Machine-learning estimates, not calculations

compound, system, method, "complex binding energy, B_Hf(-1) + C_Hf(-4) → B_Hf–C_Hf(-5) [eV]"
polar orthorhombic HfO2, complex of substitutional B on the Hf sublattice and C in place of one Hf atom, estimated HSE06, 0.65